Estimated by a model fitted to DFT

{"compound": "4H-SiC", "system": "Cr_i migration, 3+ charge state", "method": "ML-estimated r2SCAN", "migration barrier [eV]": 3.02}